Surrogate-model predictions

| formula | functional | work of separation [J/m²] |
|---|---|---|
| orthorhombic Ir2Si (100)/TiSi2 (010) (Fddd) | surrogate r2SCAN+rVV10 | 4.34 |
| α2-Ti3Al (0001)/bcc V (100) | surrogate r2SCAN+rVV10 | 3.95 |